# Estimates from a network trained on simulations for materials that may not exist (not first-principles results)

(1 1 2) Ni<sub>2</sub>CuGa surface (No. 139) / ML-RPBE / ΔE_H (RPBE) -0.52 eV
(0 1 0) BaRhPb<sub>4</sub> surface (No. 63) / ML-RPBE / DFT-RPBE COOH adsorption energy -0.19 eV
(0 1 0) Ag<sub>2</sub>MgGeS<sub>4</sub> surface (No. 31) / ML-BEEF-vdW, on RPBE's structures / BEEF-vdW oxygen adsorption energy E<sub>ads</sub> 1.52 eV
(1 0 1) TiPd<sub>5</sub>Te surface (No. 123) / ML-RPBE / ΔE_H (RPBE) -0.37 eV
(1 1 0) In<sub>6</sub>S<sub>7</sub> surface (No. 2) / ML-r2SCAN meta-GGA / *CO adsorption energy ΔE from r2SCAN -0.25 eV
Na2ZrAgPd4 (Pmma), (100) surface / ML-RPBE / ΔE_S (RPBE) -1.66 eV
Ti4AgN2 (130) surface (Cmcm) / ML-RPBE / DFT-RPBE CO adsorption energy -2.30 eV
SrIn2O4 (Cmcm), (151) surface / an ML model of the study of adsorption in HSE06+D4 (starting from r2SCAN's structures) / ΔE<sub>ads</sub> of F (HSE06-D4) 0.68 eV
(7 0 1) Mg<sub>6</sub>Zn<sub>5</sub>Sn surface (No. 71) / an ML model of the study of adsorption in HSE06+D4 (starting from r2SCAN's structures) / ΔE<sub>ads</sub> of H (HSE06-D4) -0.14 eV
(0 3 1) GePt<sub>5</sub>Sb<sub>6</sub> surface (No. 11) / an ML model of the study of adsorption in HSE06 (starting from r2SCAN's structures) / HSE06 ΔE<sub>ads</sub>(O) 1.25 eV
(10-11) Mn<sub>3</sub>Co<sub>3</sub>Ni<sub>2</sub> surface (No. 160) / an ML model of the study of adsorption in HSE06 (starting from r2SCAN's structures) / HSE06 ΔE<sub>ads</sub>(S) -2.48 eV
Mg5Pt4Ag (P4/mmm), (102) surface / an ML model of the study of adsorption in HSE06+D4 (starting from r2SCAN's structures) / ΔE<sub>ads</sub>(OH) at the HSE06-D4 level -1.22 eV
HoIn2As (Pmma), (001) surface / an ML model of the study of adsorption in HSE06+D4 (starting from r2SCAN+rVV10's structures) / ΔE<sub>ads</sub> of S (HSE06-D4) -1.30 eV
(01-12) Nb<sub>3</sub>VC<sub>2</sub>P<sub>2</sub> surface (No. 156) / ML-RPBE / ΔE_H (RPBE) -0.28 eV
(0 0 1) BaCoPuS<sub>3</sub> surface (No. 63) / ML-RPBE / ΔE_H (RPBE) 0.01 eV
(0 0 1) Bi<sub>2</sub>Te<sub>2</sub>O<sub>7</sub> surface (No. 12) / ML-r2SCAN meta-GGA / r2SCAN-calculated carbon adsorption energy ΔE_C 4.80 eV
(1 0 0) ScAs surface (No. 225) / ML-RPBE / DFT-RPBE OH adsorption energy 0.11 eV
(2-1-12) Ta<sub>6</sub>CTe surface (No. 163) / ML-r2SCAN meta-GGA / r2SCAN-calculated hydrogen adsorption energy ΔE_H -1.18 eV
(1 1 0) Ru<sub>7</sub>RhGe<sub>12</sub> surface (No. 18) / ML-RPBE / ΔE_O (RPBE) 0.42 eV
(1 0 2) ordered Hf<sub>0.5</sub>Zr<sub>0.5</sub>Si<sub>2</sub> surface (No. 38) / ML-RPBE / DFT-RPBE OH adsorption energy -1.24 eV
(1 1 1) La<sub>2</sub>PtV<sub>3</sub> surface (No. 69) / an ML model of the study of adsorption in HSE06 (starting from r2SCAN's structures) / CO adsorption energy (HSE06) -2.72 eV
(1 0 3) HfZr<sub>2</sub>Al<sub>3</sub> surface (No. 71) / ML-RPBE / DFT-RPBE CO adsorption energy -2.11 eV
TaMo3Se2S6 (R3m), (0001) surface / ML-r2SCAN meta-GGA / r2SCAN-calculated oxygen adsorption energy ΔE_O 2.27 eV
(1 1 2) ScMoB<sub>4</sub> surface (No. 71) / ML-RPBE / ΔE_C (RPBE) 1.75 eV